According to ML-HSE, the (0001) face of Ca5Al4O15 [P-3m1] (from the bulk band edges) has an ionization potential of 5.69 eV.
According to ML-HSE, the (102) face of SrNbO2N (strontium niobium oxynitride) [P4mm] (from the bulk band edges) has an ionization potential of 5.84 eV.
At the ML-HSE level, the (101) face of AgHg2YSe4 [I-42m] (from the bulk band edges) shows an ionization potential of 6.21 eV.
At the ML-r2SCAN+rVV10 level, the (001) face of UH8P14O6 [C2/m] (from the bulk band edges) shows an ionization potential of 5.32 eV.
At the ML-r2SCAN+rVV10 level, the (001) face of Rb2ZnI4 (rubidium tetraiodozincate) [P21/m] (from the bulk band edges) shows an ionization potential of 5.41 eV.
According to ML-r2SCAN+rVV10, the (111) surface of Tl2GeCl6 [Fm-3m] (from the bulk band edges) has an ionization potential of 7.22 eV.
At the ML-HSE level, the (010) face of Ba2Sb3 [P21/c] (from the bulk band edges) shows an ionization potential of 3.46 eV.
According to ML-HSE, the (100) face of ordered Hf0.5Ti0.5Se2 [C2/m] (from the bulk band edges) has an ionization potential of 5.84 eV.
At the ML-HSE level, the (130) face of NaInP2S7 [C2] (from the bulk band edges) shows an ionization potential of 6.92 eV.
According to ML-r2SCAN+rVV10, the (201) face of SrBi2O4 [C2/m] (from the bulk band edges) has an ionization potential of 5.08 eV.
According to ML-r²SCAN, the (001) face of Ba5B4O10F2 [C2/c] (from the bulk band edges) has an ionization potential of 5.03 eV.
According to ML-HSE, the (111) face of SO3 (sulfur trioxide) [Cmcm] (from the bulk band edges) has an ionization potential of 10.56 eV.
At the ML-r²SCAN level, the (40-3) face of Bi2Mn4O11 [C2/m] (from the bulk band edges) shows an ionization potential of 6.37 eV.
According to ML-HSE, the (102) face of SrAgOF [P4/nmm] (from the bulk band edges) has an ionization potential of 4.88 eV.
According to ML-r2SCAN+rVV10, the (110) face of Tl2CeI4Br2 [C2/m] (from the bulk band edges) has an ionization potential of 6.41 eV.
At the ML-HSE level, the (111) surface of Mg3V2S8 [C2/m] (from the bulk band edges) shows an ionization potential of 6.85 eV.